Approximate values from a learned model for known or invented materials.

When Nb replacing Ti ($\mathrm{Nb_{Ti}}$) in TiAs$_2$O$_7$ (space group No. 15) is calculated with ML-HSE06 (remark: further charges may be stable), the E(+/0) - E$_{VBM}$ is 3.84 eV.